Task: estimate the ML-r2SCAN result for monoclinic Rb2ReO4 (space group C2/m) (remark: without LO-TO splitting).
Answer: ω_max(Γ) 936 1/cm